Surrogate-model predictions

formula; system; method; E_bind for neutral pair from neutral constituents (positive means attraction) [eV]
c-Si; boron at a substitutional site neighboring scandium at a substitutional site; estimated HSE; 0.89